ML estimates for known or invented materials (not first-principles results).

ML-r2SCAN run on amorphous Hf0.38Ti0.34Al0.16La0.12O1.86 (remark: a learned potential made the glass) finished: static relative permittivity ε_r = 20.7
ML-HSE06 run on BaCr6Se6 (P-6) finished: estimated bandgap = 0.51 eV
ML-r2SCAN run on Ga2Ge2O7(1 0 -2) (P2_1/c, No. 14) finished: surface energy γ = 0.91 J m⁻²
ML-r²SCAN+rVV10 run on LiLuMn3TeS4 (R3m) finished: m_h = 0.88 m₀
ML-r²SCAN+rVV10 with HSE06 band edges run on film of Pd2Si(10-10) [P-62m] on AgInSe2(110) [I-42d] (remark: this method failed a lab check) finished: barrier height Φ_Bn = -0.09 eV
ML-r2SCAN run on Mn9Si3GeAu (I222), (100) surface finished: vacuum work function = 4.26 eV
ML-r²SCAN+rVV10 with HSE06 band edges run on PtTe–monolayer ZrSe2 interface (remark: this method failed a lab check) finished: barrier height Φ_Bn = 0.24 eV
ML-r²SCAN+rVV10 run on Na3Se4 (P1), (100) surface, from the bulk band edges finished: ionization energy = 4.84 eV
ML-r2SCAN run on Cs2HGeO4·2H2O (P21/c) finished: electron band mass = 0.47 m₀
ML-r2SCAN run on TiAl–ZnTe(110) interface finished: interface energy = 0.75 J m⁻²
ML-r2SCAN run on Ba7Sc6Al2O19 (P6_3/mmc, No. 194) finished: estimated bandgap = 3.24 eV
ML-r2SCAN run on Sc2Ge2O7 (P-1, No. 2) (remark: without LO-TO splitting) finished: maximum zone-center phonon frequency (no LO-TO splitting) = 889 cm-1
ML-r²SCAN with HSE06 band edges run on TiCo2 on Si(001) (remark: this method failed a lab check) finished: barrier height Φ_Bn = 0.46 eV
ML-r²SCAN+rVV10 with HSE06 band edges run on Ce(001) on CaTiO3(001) (orthorhombic perovskite structure) finished: barrier height Φ_Bn = -0.05 eV
ML-r²SCAN+U run on CrAcS3 (R-3c, No. 167) finished: G = 46.5 GPa
ML-r²SCAN+U run on BeSi3V9O16(0001) (R-3m, No. 166) finished: surface energy γ = 1.83 J m⁻²
ML-r²SCAN, without spin-orbit coupling, averaged at 300 K, over all directions run on Ga2Si2S7 (P21/c) finished: average hole effective mass = 2.10 m₀
ML-r2SCAN run on Bi3S4F(3 0 -1) (P2_1/m, No. 11) finished: surface energy γ = 0.24 J m⁻²
ML-r2SCAN run on UZr2Sb3 (Pnma, No. 62), neutral vacant Sb site (Vac(Sb)), in the antimony-rich limit finished: energy of formation = 3.07 eV
ML-r²SCAN+rVV10 run on amorphous N66Zr29P5 oxynitride with 16% N (remark: a learned potential made the glass) finished: modulus of elasticity = 59 GPa
ML-r²SCAN+rVV10 run on RbAgSe (P4/nmm, No. 129) (remark: without LO-TO splitting) finished: maximum zone-center phonon frequency (no LO-TO splitting) = 148 cm-1
ML-r2SCAN run on Y3Mn3Zr2Sn (Amm2, No. 38) finished: plasma frequency = 1.68 eV
ML-HSE06 on a learned potential's paths run on stannite-type Cu2CoGeSe4, Cu vacancy (Vac(Cu)) diffusion, ion charge: 1, path: the easiest finished: migration energy ΔE_m = 0.87 eV
ML-HSE06 run on MgZnTi2As4 (I-4), Li on Mg's site (remark: further charges may be stable) finished: (0/-) thermodynamic transition level above the valence band edge = 0.06 eV
ML-r²SCAN+rVV10 run on 2L-Mg3Sn2O5(OH)4 (SG 185) (remark: this method failed a lab check) finished: ideal work of separation = 0.480 J m⁻²
ML-r2SCAN run on Mg3ZnO4 (I4/mmm, No. 139) (remark: without LO-TO splitting) finished: maximum zone-center phonon frequency (no LO-TO splitting) = 556 cm-1
ML-r²SCAN+rVV10 run on amorphous Pb0.55Y0.45O1.225 (remark: a learned potential made the glass) finished: modulus of elasticity = 49.1 GPa
ML-r²SCAN+rVV10 run on LiYTe2 (P-3m1), neutral Te vacancy, Te-rich finished: energy of formation = 4.06 eV
ML-r2SCAN run on AgAl4O7 (C2/m, No. 12) finished: m_h = 3.5 m₀
ML-HSE06 run on Na2AuSb (Cmcm), C on Sb's site (remark: further charges may be stable) finished: (+/0) thermodynamic transition level above the valence band edge = 0.19 eV
ML-r²SCAN+rVV10 with HSE06 band edges run on Na8GeP4 (Fd-3m, No. 227), substitutional Zn impurity at the P site (Zn(P)), in the growth environment that most promotes this defect (remark: further charges may be stable) finished: ΔH_f (E_F = E_VBM + E_g/2) = 1.63 eV
ML-r²SCAN and r²SCAN+rVV10 run on CoRh2Se4 (Fd-3m, No. 227) finished: static relative permittivity = 17.8